A fitted model's guesses for known or invented materials.

We ran ML-r2SCAN+rVV10 on the interface between Fe(110) and rutile-structured ZnF$_{2}$(100) (remark: this method failed a lab check) and found that its work of separation is 1.27 J/m².
When LiPb (P63/mmc) is calculated with ML-r2SCAN meta-GGA, the predicted band gap is 0.00 eV.
When Ta migration by the interstitial mechanism in Ta3Si (Pm-3n) (path: the easiest) is calculated with ML-r2SCAN on a learned potential's paths, the migration barrier is 0.20 eV.
We ran ML-r2SCAN meta-GGA on CuIrTi$_{4}$ (P4/mmm, no. 123) and found that its plasma frequency is 3.34 eV.
When Fe$_{0.4}$Ti$_{0.25}$Si$_{0.19}$Ge$_{0.16}$ amorphous alloy is calculated with ML-r2SCAN meta-GGA (remark: a learned potential made the glass), the density is 6.15 g/cm³.
We ran ML-r2SCAN meta-GGA on BeCO$_{3}$ (P6$_{3}$/m, no. 176) and found that its electronic permittivity by r2SCAN is 2.43.
When MnGa2S4 (Pm) is calculated with ML-r2SCAN meta-GGA (remark: without LO-TO splitting), the highest zone-center phonon is 398 cm-1.
When V$_\text{Ni}$ migration in CuNiS (Pnma, no. 62) (ion charge: 1, path: the easiest) is calculated with ML-HSE06 on a learned potential's paths, the migration barrier is 0.73 eV.
We ran ML-r2SCAN meta-GGA on Li5AsO5 (C222) and found that its static dielectric constant is 7.4.
When ML WSi$_{2}$N$_{4}$ in contact with Ru(10$\bar{1}$1) is calculated with ML-r2SCAN+rVV10, the unrelaxed work of separation is 0.61 J/m².
We ran ML-r2SCAN+rVV10 with HSE06 band edges on the interface between Tl(0001) and rock salt-structured LiCl(001) and found that its electron barrier is 3.33 eV.
We ran ML-r2SCAN+rVV10 on V3Ru8Al3Sn2 (Pm-3m) and found that its plasma frequency is 2.37 eV.